Neural-network predictions for materials that may not exist (not simulated directly)

With ML-r2SCAN+rVV10 with HSE06 band edges, we obtain for a K(110)/zircon-type ScPO4(100) stack a Schottky barrier Φn of 1.0 eV. Calculations on a La(001)/Ga2O3(010) (β-gallia type) stack with ML-r2SCAN+rVV10 with HSE06 band edges yield a Schottky barrier Φn of 0.3 eV. With ML-r2SCAN+rVV10 with HSE06 band edges, we obtain for a Pd(111)/Ca-terminated orthorhombic perovskite-type CaSnO3(010) stack a Schottky barrier Φn of 1.2 eV. Calculations on Pt3Sn(111) on HfO2(101) (tetragonal zirconia structure) with ML-r2SCAN+rVV10 with HSE06 band edges yield a Schottky barrier Φn of 2.9 eV. With ML-r2SCAN+rVV10 with HSE06 band edges, we obtain for a CuZn(110)/olivine-type BeAl2O4(101) stack a Schottky barrier Φn of 4.5 eV. With ML-r2SCAN+rVV10 with HSE06 band edges, we obtain for a Hf(0001)/orthorhombic perovskite-type CaZrO3(001) stack a Schottky barrier Φn of 0.9 eV. Calculations on Ga(010) on CaSnO3(001) (orthorhombic perovskite structure) with ML-r2SCAN+rVV10 with HSE06 band edges yield a Schottky barrier Φn of 0.5 eV. Calculations on Pd(111) on K-ended KMgF3(001) (cubic perovskite structure) with ML-r2SCAN+rVV10 with HSE06 band edges yield a Schottky barrier Φn of 5.9 eV.